A fitted model's guesses (not simulated directly):

ML-r²SCAN+rVV10 on a learned potential's paths predicts that Pd diffusion via vacancies in Pd(CO₃)₂ in P2₁/c (ion charge: 2, path: the easiest) has an Em of 2.2 eV.
ML-r2SCAN gives Yb₂LaIn₃ in Fmmm an enthalpy of formation of -0.6 eV per atom.
ML-r²SCAN with HSE06 band edges predicts that C on P's site in Cd2SnSiP4 in I-4 (remark: further charges may be stable) has an acceptor ionization energy (-1/0) of 0.1 eV.
ML-r2SCAN predicts that Er₃Si₅ in contact with β-Ga₂O₃(001) has an interface energy per unit area of -2.8 J m-2.
ML-r2SCAN predicts that Ti₃Ga in contact with GaN(0001) has an interface energy per unit area of -1.9 J m-2.
ML-HSE06 predicts that the V(In) defect in HgIn₂Se₃ in Pmma (remark: further charges may be stable) has a (0/+1) level relative to the valence band maximum of 0.3 eV.
ML-r²SCAN+rVV10 gives CsGd₂CuS₄ in Cmcm an electron effective mass of 0.7 m0.
ML-r2SCAN predicts that the (401̄) surface plane of CaSn(NbO₄)₂ in C2/m (from the bulk band edges) has an IP of 8.0 eV.
ML-HSE06 gives the Si(N) defect in InN in F4̄3m (remark: further charges may be stable) a (0/+1) level relative to the valence band maximum of 0.5 eV.
ML-r²SCAN+rVV10 gives a film of cubic SnF₃(111) on tetragonal Si₃Ge(210) [diamond structure (310)] (remark: this method failed a lab check) a work of separation (WoS) of 0.9 J m-2.
ML-HSE06 gives the Bi(Se) defect in Ga₂Se₃ in Cc (remark: further charges may be stable) an acceptor ionization energy (-1/0) of 1.0 eV.
ML-r²SCAN+rVV10 gives a neutral S vacancy in Mg2Al3MoS8 in R-3m (S-rich) a defect formation enthalpy ΔHf of 4.1 eV.
ML-HSE06 on a learned potential's paths predicts that Ag diffusion via vacancies in AgCuSe in Pnma (ion charge: 1, path: the easiest) has an Em of 0.1 eV.
ML-r²SCAN with HSE06 band edges gives the V(Mg) defect in MgY₄Ti₅O₁₇ in P2₁/m (at the defect's most favorable μ limit) (remark: further charges may be stable) an E_form (EF at midgap) of 1.7 eV.
ML-r2SCAN gives BaGe₅As₈O₃₁ in P3̄1m a static k value of 10.
ML-r²SCAN+rVV10 predicts that a two-layer BiAsS₃ slab (remark: this method failed a lab check) has a reversible work of separation per unit interface area of 0.28 J m-2.
ML-r²SCAN+D3 gives amorphous Ga44As10S28Se18 (remark: a learned potential made the glass) an E_form of -0.6 eV per atom.
ML-r2SCAN predicts that CaPd₄Au₃ in Pmma has a plasma frequency ωp of 4.2 eV.
ML-r²SCAN+rVV10 with HSE06 band edges predicts that the V(Bi) defect in BiScSe₃ in Pnma (at the defect's most favorable μ limit) (remark: further charges may be stable) has an E_form (EF at midgap) of 1.0 eV.
ML-HSE06+SOC predicts that the In₀.₅Ga₀.₅As/Al₀.₃₁₂₅Ga₀.₆₈₇₅Sb interface on InAs(001) (remark: this method failed a lab check) has a CBO (Al₀.₃₁₂₅Ga₀.₆₈₇₅Sb − In₀.₅Ga₀.₅As) of 1.1 eV.
ML-r2SCAN predicts that amorphous W86Ti9N5 (remark: a learned potential made the glass; the modulus is about 15% above a fully relaxed glass's) has an E-modulus of 220 GPa.
ML-r²SCANh predicts that Sr7TeZr8O24 in P1 has a predicted bandgap energy of 2.8 eV.
ML-r²SCANh gives Ag16Sn7MoTe8S16 in Fmm2 an enthalpy of formation of -0.3 eV per atom.
ML-HSE06+SOC predicts that the Zn₀.₈₇₅Cd₀.₁₂₅Se/AlAs₀.₉₃₇₅P₀.₀₆₂₅ interface on GaAs(110) (remark: this method failed a lab check) has a VBO (Zn₀.₈₇₅Cd₀.₁₂₅Se − AlAs₀.₉₃₇₅P₀.₀₆₂₅) of -0.4 eV.
ML-r²SCAN with HSE06 band edges predicts that the N(O) defect in Sr₃SnO in P6₃/mmc (remark: further charges may be stable) has an acceptor ionization energy (-1/0) of 0.0 eV.
ML-r²SCAN+U predicts that Sr₂NiPaO₆ in C2/m has a predicted bandgap energy of 0.6 eV.
ML-HSE06 predicts that V on Zn's site in CdZnSi2P4 in I-4 (remark: further charges may be stable) has a (0/+1) level relative to the valence band maximum of 0.9 eV.
ML-r²SCAN with HSE06 band edges gives the Oᵢ defect in NaAlSiO₄ in Pca2₁ (remark: further charges may be stable) an acceptor ionization energy (-1/0) of 3.3 eV.
ML-r²SCAN with HSE06 band edges gives Ni₂B in contact with Ge(100) (remark: this method failed a lab check) an n-type Schottky barrier height of 0.6 eV.
ML-r2SCAN gives the amorphous SiO₂/HfO₂ interface modified by an oxide layer of 75 at.% Ca and 25 at.% Ba on a cation basis (remark: a learned potential made the glass; this method failed a lab check; the HfO2 is largely crystalline) a Vth shift of -1.05 V.
ML-r2SCAN predicts that the (118) surface plane of ordered Mg₀.₇₅Zn₀.₂₅Se₀.₁₂₅S₀.₈₇₅ in P4̄m2 has an IP of 6.3 eV.
ML-r²SCAN+rVV10 with HSE06 band edges gives cubic NaF(100) on monoclinic As₂Se₃(010) a VBO (NaF − As₂Se₃) of -3.1 eV.